Properties predicted by machine learning for materials that may not exist (not first-principles results):

Formula	Symmetry	Functional	Remark	Amorphous limit of the lattice thermal conductivity [W/(m K)]
monoclinic Pd₄Pt₂Y	C2/m, #12	ML-r²SCAN	probably metallic, and in good metals electrons carry most of the heat	0.723
La18Co28Sr3	I4/mmm	ML-r²SCAN	probably metallic, and in good metals electrons carry most of the heat	0.477
rhombohedral Y₄Zn₂SnGa	R-3m, #166	ML-r²SCAN	probably metallic, and in good metals electrons carry most of the heat	0.639
Ga3MgAc3S8	R-3m	ML-r²SCAN	-	0.567